Surrogate-model predictions

Crystal & Case & Theory & Pair binding energy (positive if bound) for Cl(C)^{-1} + Sn(Si)^{0} -> (Cl(C)-Sn(Si))^{-1} [eV] \\
\hline
4H-carborundum & chlorine incorporated on the carbon sublattice paired with tin incorporated on the silicon sublattice & estimated DFT-HSE06 & 0.38 \\